crystal; space group; system; functional; remark; result
CsP3Rb4Sn; C2/m; (011) surface; ML-r²SCAN+rVV10; -; VBM depth below vacuum 2.0 eV
GeNiO6Y2; P2_1/c; -; ML-r²SCAN+U, with HSE06's ε∞; -; static εr 15
NiSc4N3; Cmcm; -; ML-r2SCAN; -; predicted bandgap energy 0.0 eV
BeCu6MgTe5; P4_32_12; -; ML-r2SCAN; -; high-frequency dielectric constant ε∞ 12
BeCu on AlN(000-1); -; -; ML-r2SCAN; -; areal energy density of the interface 1.8 J/m^2
C15H12BrFN2S3; P2_1/m; -; ML-r²SCAN+rVV10; -; CBM effective mass 5 mₑ
HfOTi2; Cmmm; (120) surface; ML-r²SCAN+rVV10; -; workfunction 3.9 eV
C4CaLa; I4_1/amd; -; ML-r2SCAN; -; formation energy per atom -0.2 eV/atom
TiAl3(101) [I4/mmm]/PtSi(011) [Pnma] stack; -; -; ML-r²SCAN+rVV10; this method failed a lab check; separation work 3.0 J/m^2
CuAu(101) in contact with LaInO3(100); -; -; ML-r²SCAN+rVV10; this method failed a lab check; ideal work of separation (W_sep) 1.2 J/m^2
In0.625Al0.375Sb/GaAs on GaSb(001); -; -; ML-HSE06 + spin-orbit coupling; this method failed a lab check; conduction band offset ΔEc (positive if lower in the first layer) -1.0 eV
N2SrTi; P4/nmm; (001) surface; ML-r²SCAN+rVV10; -; VBM depth below vacuum 2.7 eV
In0.5Al0.375Ga0.125As/InGaAs (In fraction 0.3125) interface (substrate: InP(001)); -; -; ML-HSE06 + spin-orbit coupling; this method failed a lab check; valence band offset ΔEv (positive if lower in the second layer) -0.3 eV
largely disordered Ga3W–a-Al2O3 interface, with 2 O/nm² at the interface; -; -; ML-r2SCAN; a learned potential made the glass; rigid work of separation 1.5 J/m^2
PbTi3O7(001) [P2_1/m] grown on BaMg2Bi2(0001) [P-3m1]; -; -; ML-r²SCAN+rVV10 with HSE06 band edges; -; valence band offset ΔEv (positive if lower in the substrate) -3.2 eV
Al3As7Ba3K8Po; P2_1/c; (As_Al + Al_As) defect complex, charge: 0; ML-r²SCAN+rVV10; -; formation energy of a pair of neighbouring anti-site defects 2.4 eV
Co5Ir2Ga; Cmmm; -; ML-r2SCAN; -; ρ(300 K) 22 μΩ cm
ordered Hg0.5Cd0.25Mg0.25Se; I-42m; neutral Mg monovacancy, Mg-rich regime; ML-r2SCAN; -; formation energy 4.6 eV
amorphous silicon aluminum oxynitride (Si0.55Al0.45O0.869N0.604); -; -; ML-r²SCAN+rVV10; a learned potential made the glass; formation energy -2.2 eV/atom
Br2Y; C2/m; (100) surface, from the bulk band edges; ML-HSE06; -; VBM depth below vacuum 4.5 eV
TaN(10-10) [P-6m2]/Ge(111) [Fd-3m] stack, fit 2; -; -; ML-r²SCAN+rVV10; this method failed a lab check; separation work 1.3 J/m^2
CdI2; R-3m; -; ML-r²SCAN+rVV10; -; effective mass (holes) 1.3 mₑ
a-Mg0.55Nb0.28Hf0.17Ox; -; -; ML-r²SCAN+rVV10; a learned potential made the glass; density 5.1 g cm⁻³
Ca4Ir11Nb3; Amm2; (011) surface; ML-r2SCAN; -; surface energy σ 1.9 J/m^2
AlSb2Ti6; P-62m; -; ML-r2SCAN; -; plasma energy 1.6 eV
TbPO4; I41/amd; Mn on Tb's site; ML-HSE06; "further charges may be stable; 4f levels left out"; E(0/−1) - E_VBM 1.2 eV
Ta6Nb2Sn2HC3; P2/c; -; ML-r2SCAN; -; ρ(300 K) 35 μΩ cm
GeS(100) [Pnma]/BaTe2(100) [I4/mcm] stack; -; -; ML-r²SCAN+rVV10; this method failed a lab check; separation work 0.3 J/m^2
BiTeSe; Cm; -; ML-r2SCAN; -; CBM effective mass 0.20 mₑ
β-Al0.5In0.5GaO3/β-Al0.75In0.25GaO3 on β-Al0.75In0.5Ga0.75O3(010); -; -; an ML model of a dielectric-dependent hybrid + spin-orbit coupling; this method failed a lab check; valence band offset ΔEv (positive if lower in the second layer) 0.1 eV
Mo2O7Zn; P1; (010) surface; ML-r2SCAN; -; surface energy σ 0.3 J/m^2
Fd-3m La2Hf2O7(110) on P-1 HfZrO4(001) [baddeleyite (001)]; -; -; ML-r²SCAN+rVV10; this method failed a lab check; separation work 1.4 J/m^2